compound & space group & system & theory & remark & result \\
\hline
CsFe3Si4O14 & Ima2 & at 300 K & ML-r2SCAN+U & - & lattice thermal conductivity κ$_{l}$ in the absence of isotopic disorder 2.5 W m⁻¹ K⁻¹ \\
Y$_{3}$NbO$_{7}$ & Cmcm & - & ML-DFT-PBEsol & - & clamped-ion dielectric permittivity ε(∞) 5.0 \\
Nd$_{2}$O$_{2}$Te & I4/mmm & - & ML-DFT-r2SCAN & 4f levels left out & predicted energy gap 2.0 eV \\
Sm$_{2}$Ti$_{2}$O$_{7}$ & Fd$\bar{3}$m & - & ML-DFT-r2SCAN & - & ion-clamped dielectric constant (r²SCAN) 5.5 \\